GaSb0.25As0.75/Ga0.375In0.625P interface on a (001) InP substrate | ML-HSE06 + SOC (remark: this method failed a lab check) | barrier height for holes going from GaAs0.75Sb0.25 to In0.625Ga0.375P: 0.59 eV
GaAs/Zn0.9375Cd0.0625S0.8125Te0.1875 interface on a (001) GaAs substrate | ML-HSE06 + SOC (remark: this method failed a lab check) | barrier height for holes going from GaAs to Zn0.9375Cd0.0625S0.8125Te0.1875: 0.81 eV